Machine-learning estimates, not calculations

We ran surrogate DFT-HSE06 on the Al vacancy complexed with Mn substituting for Al in wurtzite AlN and found that its E_bind (E_F = E_v + E_g/2, positive means attraction) is 0.23 eV. We ran ML-estimated DFT-HSE06 on Ta substituting for Hf complexed with P substituting for Hf in HfO₂ in Pca2₁ and found that its E_bind (P_Hf′′′ + Ta_Hf′ → (P_Hf-Ta_Hf)′′′′, positive means attraction) is 0.2 eV. We ran estimated DFT-HSE06 on the Be interstitial complexed with Hf substituting for Si in beta-Si₃N₄ and found that its E_bind (n-type limit, E_F = E_c, positive means attraction) is 0.5 eV. When Sr substituting for Al complexed with P substituting for Al in α-Al₂O₃ is calculated with ML-predicted DFT-HSE06, the E_bind (E_F = E_v + E_g/2, positive means attraction) is 1.35 eV. When the Co interstitial complexed with Sn substituting for La in hexagonal La₂O₃ is calculated with ML-predicted DFT-HSE06, the E_bind (Sn_La′′′ + Coᵢ′ → (Sn_La-Coᵢ)′′′′, positive means attraction) is 0.76 eV. When the Ni interstitial complexed with a Si antisite on the C site in 4H-SiC is calculated with ML-predicted DFT-HSE06, the E_bind (Si_C× + Niᵢ′ → (Si_C-Niᵢ)′, positive means attraction) is 0.48 eV. When Ta substituting for Ga complexed with Si substituting for In in InGaZnO₄ in P2/m (an ordered alloy) is calculated with surrogate DFT-HSE06, the E_bind (neutral defects, positive means attraction) is -0.26 eV. We ran estimated DFT-HSE06 on Al on Y's site next to interstitial Mn in cubic Y2O3 in Ia-3 and found that its E_bind (E_F = E_v + E_g/2, positive means attraction) is 0.91 eV.